Machine-learning estimates, not calculations

| compound | method | remark | work of separation [J m-2] |
|---|---|---|---|
| Pnma LaGaO3(100) on F-43m GaN(110) | estimated r2SCAN+rVV10 | - | 2.45 |
| P4/nmm SnO(001) on R-3m KLaO2(10-14) | estimated r2SCAN+rVV10 | - | 0.41 |
| film of Pa-3 PdSb2(111) on Fd-3m LuRh2(111) | estimated r2SCAN+rVV10 | - | 3.25 |
| film of Imma BaAg2(011) on I-42d AgInS2(101) | estimated r2SCAN+rVV10 | this method failed a lab check: work of separation | 1.36 |